# Estimates from a network trained on simulations for known or invented materials (not calculations)

Compound; Space group; Functional; Result
Cu2Sr3P2N3(103); I4/mmm; ML-r2SCAN; work function φ 2.78 eV
C22H32N4O4; P-1; ML-r²SCAN and r²SCAN+rVV10; static relative permittivity 3.82